ML estimates for known or invented materials

1. Co (0001)/Mo-terminated SrMoO3 (001) stack: ML-r2SCAN+rVV10 (remark: this method failed a lab check) work of separation 2.32 J/m²
2. Ca20OTe19(10-1) slab (P-1, No. 2): an ML model of the study of adsorption in HSE06 (starting from r2SCAN's structures) adsorption energy of H by HSE06 0.29 eV
3. cubic PbS (110)/cubic Cs2TeCl6 (111) interface: ML-r2SCAN+rVV10 with HSE06 band edges valence offset (film less substrate) 2.41 eV
4. Th8Ni7AgTe2C14 (Pmm2), (111) surface: ML-RPBE adsorption energy of H by RPBE -0.63 eV
5. Pt5Pd4Ge4 (I4/m, No. 87): ML-r²SCAN plasma frequency 3.83 eV
6. single-layer ZrNCl in contact with NiSi2 (110): ML-r2SCAN+rVV10 with HSE06 band edges (remark: this method failed a lab check) electron barrier 0.27 eV
7. Hf2CN (I41/amd, No. 141): ML-r²SCAN bulk modulus 265 GPa
8. W21Ag4Ti8Zr14Hf(001) slab (P2/m, No. 10): ML-r²SCAN work function 3.84 eV
9. amorphous Te-Sb-B (15 at.% Sb and 10 at.% B, balance Te): ML-r2SCAN+rVV10 (remark: a learned potential made the glass) density 5.55 g/cm³
10. Mg(OH)F (R-3m): ML-r²SCAN (remark: without LO-TO splitting) highest zone-center phonon frequency 3518 cm⁻¹
11. PtMo3Rh2 (C2/m): ML-r²SCAN estimated band gap 0.00 eV
12. CoSi/GaP (100) contact: ML-r2SCAN with HSE06 band edges (remark: this method failed a lab check) electron barrier 1.28 eV